# Properties predicted by machine learning for possibly hypothetical materials

ML-r²SCAN run on Sr2V2O7 in No. 2, (0 1 0) surface plane finished: energy of occupied surface states above the valence band maximum = 0.404 eV
ML-r2SCAN+rVV10 run on Rb2PbCl6 in No. 225, (3 3 1) surface plane finished: energy of occupied surface states above the valence band maximum = 0.190 eV
ML-r2SCAN+rVV10 run on KEr2Cu3Se5 in No. 17, (0 2 1) surface plane finished: energy of occupied surface states above the valence band maximum = 0.229 eV
ML-r²SCAN run on CuMoTeO6 in P21212, (001) surface finished: energy of occupied surface states above the valence band maximum = 0.120 eV
ML-r²SCAN run on Mo3Sb4O12 in No. 220, (1 1 0) surface plane finished: energy of occupied surface states above the valence band maximum = 0.199 eV
ML-r²SCAN run on NiCaO2 in No. 122, (1 0 1) surface plane finished: energy of occupied surface states above the valence band maximum = 0.188 eV
ML-r²SCAN run on LiGaCl4 in No. 14, (0 1 0) surface plane finished: energy of occupied surface states above the valence band maximum = 0.283 eV
ML-r²SCAN run on AgCS2 in No. 122, (1 0 1) surface plane finished: energy of occupied surface states above the valence band maximum = 0.270 eV
ML-r²SCAN run on orthorhombic BaCu2Se2, (1 0 0) surface plane finished: energy of occupied surface states above the valence band maximum = 0.289 eV
ML-r²SCAN run on GaTi2VO8 in No. 51, (2 1 0) surface plane finished: energy of occupied surface states above the valence band maximum = 0.241 eV
ML-r²SCAN run on Ba3Sc4S9 in No. 2, (0 0 1) surface plane finished: energy of occupied surface states above the valence band maximum = 0.217 eV
ML-r2SCAN+rVV10 run on AgInSiSe4 in No. 82, (0 0 1) surface plane finished: energy of occupied surface states above the valence band maximum = 0.448 eV
ML-r2SCAN+U run on Sn2TaMoO6 in No. 225, (3 3 1) surface plane finished: energy of occupied surface states above the valence band maximum = 0.234 eV
ML-r²SCAN run on NdRuO4 in No. 14, (1 0 -1) surface plane finished: energy of occupied surface states above the valence band maximum = 0.542 eV
ML-r²SCAN run on Cs2MoF6 in No. 164, (10-10) surface plane finished: energy of occupied surface states above the valence band maximum = 0.173 eV
ML-r2SCAN+U run on Cs2KRhF6 in No. 225, (1 1 1) surface plane finished: energy of occupied surface states above the valence band maximum = 0.182 eV
ML-r²SCAN run on In2O3 in No. 12, (0 1 0) surface plane finished: energy of occupied surface states above the valence band maximum = 0.520 eV
ML-r2SCAN+U run on FeInF6 in R-3, (01-12) surface finished: energy of occupied surface states above the valence band maximum = 0.92 eV
ML-r2SCAN+U run on Li3CoS3 in No. 2, (1 1 0) surface plane finished: energy of occupied surface states above the valence band maximum = 0.164 eV
ML-r²SCAN run on ordered Ca0.5Ba2.5As2 in No. 164, (10-10) surface plane finished: energy of occupied surface states above the valence band maximum = 0.173 eV
ML-r²SCAN run on AlRhO3 in R-3, (10-14) surface finished: energy of occupied surface states above the valence band maximum = 0.493 eV
ML-r²SCAN run on NbLuO4 in No. 2, (0 0 1) surface plane finished: energy of occupied surface states above the valence band maximum = 0.266 eV
ML-r²SCAN run on La2MgNbO6 in No. 14, (1 0 0) surface plane finished: energy of occupied surface states above the valence band maximum = 0.160 eV
ML-r2SCAN+rVV10 run on Rb2ZrBr6 in No. 225, (3 3 1) surface plane finished: energy of occupied surface states above the valence band maximum = 0.166 eV
ML-r2SCAN+U run on CrF3 in No. 15, (1 0 0) surface plane finished: energy of occupied surface states above the valence band maximum = 0.93 eV
ML-r2SCAN+rVV10 run on Mg2Cd3SeS4 in No. 119, (1 1 8) surface plane finished: energy of occupied surface states above the valence band maximum = 0.197 eV
ML-r²SCAN run on Ca2PdO4 in No. 65, (2 0 1) surface plane finished: energy of occupied surface states above the valence band maximum = 0.329 eV
ML-r²SCAN run on CaB2S4 in No. 148, (01-15) surface plane finished: energy of occupied surface states above the valence band maximum = 0.82 eV
ML-r2SCAN+rVV10 run on PtIn2Se5 in No. 119, (0 0 1) surface plane finished: energy of occupied surface states above the valence band maximum = 0.175 eV
ML-r2SCAN+rVV10 run on Cs3NpO2Cl4 in No. 15, (0 0 1) surface plane finished: energy of occupied surface states above the valence band maximum = 0.168 eV
ML-r²SCAN run on K3NdV2O8 in No. 11, (1 0 -1) surface plane finished: energy of occupied surface states above the valence band maximum = 0.322 eV
ML-r2SCAN+rVV10 run on Mg3Ge3Te4As8 in No. 122, (0 0 1) surface plane finished: energy of occupied surface states above the valence band maximum = 0.179 eV